Estimates, from a fitted model

# ML-estimated Debye temperature θ_D [K]; ML-estimated linear thermal expansion coefficient [10⁻⁶ K⁻¹]
As2H6I14C3O: 112, 30.9
HfIn₇Pd₂: 207, 16.1
SrCu2Sn4O10: 429, 8.6
Ni₁₁Sm₄Sn₂₀: 276, 13.9
Ce5Rh2In4: 196, 13.9
Co₁.₂₅Ge₀.₉₅Si₀.₀₅: 406, 13.0
Hf₂Zn₀.₇Cu₀.₃: 242, 9.6
C₂La₂O₈Sr: 409, 15.1